## Rb2Pu2NpI7Cl4 (space group P-42m)
ML-r2SCAN+rVV10 results
shear modulus of elasticity: 7 GPa

## CaAl6Zn2C6 (space group C2/m)
ML-r²SCAN results
predicted energy gap: 1.1 eV

## CrCo4TcSn2 (space group Imm2)
ML-GGA-PBEsol results
electrical resistivity at 300 K: 97 micro-ohm cm

## Ge/Si0.71875Sn0.28125 on Si(001)
ML-HSE06 + SOC results
remark: this method failed a lab check
VBO (Ge − Si0.71875Sn0.28125): 0.3 eV

## Hf7Zr7Mn2O32 (space group P4/mmm)
ML-r²SCAN results
ΔEf: -3.5 eV atom⁻¹

## Ge9Au5C3N13 (space group Pmmn), Mg substituting for Au, under the most favorable growth conditions for the defect
ML-r2SCAN with HSE06 band edges results
remark: further charges may be stable
formation energy for EF in the middle of the band gap: 1.8 eV

## CaTh2Os3Si9 (space group I4mm), (100) surface
ML-r²SCAN results
surface energy γ: 1.5 J/m2

## Rb3As6Pd4Rh2 (space group R3m)
ML-r²SCAN results
predicted energy gap: 0.0 eV

## R-3m Ba2NF(0001) on Im-3 IrSb3(110)
ML-r2SCAN+rVV10 results
remark: this method failed a lab check
W_sep: 0.9 J/m2

## single-layer BiOCl/ZrSiSe interface
ML-r2SCAN+rVV10 results
ideal work of separation (unrelaxed): 0.2 J/m2

## TiWO5 (space group Cc), H at an interstitial site
ML-r2SCAN with HSE06 band edges results
remark: further charges may be stable
(+/0) donor level above the valence band: 3.4 eV

## TiNb7 (110) (space group P4/mmm)
ML-r²SCAN results
surface energy γ: 2.2 J/m2